Estimates, from a fitted model

# ML-estimated band-gap energy [electron volts]; ML-estimated melting point [K]; ML-estimated bulk modulus B [GPa]; ML-estimated energy of formation [eV/atom]
ZnS0.7Se0.3 (space group F-43m, #216), 3.20 1824 73 -1.00
Li3Fe2Br9, 2.12 617 16.4 -1.16
In0.98Ga0.02AlF6, 8.10 1271 24.1 -3.36
Rb4CdSb2, 1.21 890 13.2 -0.48
Cd0.9Ga0.1Te (space group F-43m, #216), 1.44 1201 41.5 -0.49
Rb2Sn2IBr5, 1.95 630 14.8 -1.26
Li2W1.88Mo0.12O7, 3.79 978 55 -2.27
Rb2Ti3Nd2O10, 3.39 1771 108 -3.28